Approximate values from a learned model for real and hypothetical materials

ML-r2SCAN+D3 run on amorphous S21Ga7Se72 (remark: a learned potential made the glass) finished: predicted energy gap excluding band tails = 1.52 eV